Output of a DFT surrogate for real and hypothetical materials:

When orthorhombic hafnium monosilicide (210)/cubic strontium manganite (100) is calculated with ML-r²SCAN+rVV10 (remark: this method failed a lab check), the work of separation (WoS) is 3.73 J/m2.
When the Va_S defect in BeCd₄S₅ (I4̄) (optimal growth conditions for forming the defect) is calculated with ML-r²SCAN+rVV10 with HSE06 band edges (remark: further charges may be stable), the midgap formation energy is 1.17 eV.
We ran ML-r2SCAN on BaMg3TiN4 (P63/mcm) and found that its shear modulus is 68 GPa.
When crystalline NbW on amorphous ZrO2 is calculated with ML-r2SCAN (remark: a learned potential made the glass), the unrelaxed work of adhesion is 3.30 J/m2.
We ran ML-r²SCAN+rVV10 on orthorhombic scandium(III) telluride (001)/tetragonal bismuth oxytelluride (103) (remark: this method failed a lab check) and found that its work of separation (WoS) is 0.84 J/m2.
We ran ML-r2SCAN on KTlZn₂B₂O₆ (P1̄) (remark: without LO-TO splitting) and found that its highest Γ-point phonon frequency is 1369 cm^-1.
We ran ML-r2SCAN on the (01-11) surface of HfScPt2Si2 (P-3m1) and found that its specific surface energy is 1.63 J/m2.
We ran an ML model of a dielectric-dependent hybrid+SOC on a β-AlGa₀.₅In₀.₅O₃/β-Ga₁.₂₅Al₀.₇₅O₃ heterostructure (substrate: β-Ga₂O₃(2̄01)) (remark: this method failed a lab check) and found that its barrier height for electrons going from β-AlIn₀.₅Ga₀.₅O₃ to β-Al₀.₇₅Ga₁.₂₅O₃ is 0.28 eV.
We ran ML-r²SCAN+rVV10 with HSE06 band edges on the P_S defect in DyKS₂ (R3̄m) (remark: further charges may be stable; 4f levels left out) and found that its donor level (+1/0) above E_v is 0.84 eV.
When a (101) slab of Pt₉TaSc₂ (P4/mmm) is calculated with ML-r2SCAN, the E_vac − E_F is 4.66 eV.
We ran ML-r²SCAN+U on TcV₅HfO₁₂ (R3̄m) and found that its predicted band gap is 0.32 eV.
We ran ML-r2SCAN on a (211) slab of Ir₄OsRu₂Re (Amm2) and found that its E_vac − E_F is 5.06 eV.
We ran ML-r²SCAN+rVV10 on cubic potassium zinc fluoride (100)/rhombohedral calcium cyanamide (112̄0) (remark: this method failed a lab check) and found that its work of separation (WoS) is 1.20 J/m2.
We ran ML-r²SCAN and r²SCAN+rVV10 on Zn(HTeO3)2·2H2O (P21/c) and found that its static dielectric constant ε_0 is 8.5.
When the (10-14) surface of Mg2(BO3)F (R-3c) is calculated with ML-r2SCAN, the valence band maximum below the vacuum level is 5.98 eV.
When cubic magnesium ditelluride (110)/orthorhombic SRO(010) is calculated with ML-r²SCAN+rVV10 (remark: this method failed a lab check), the work of separation (WoS) is 1.52 J/m2.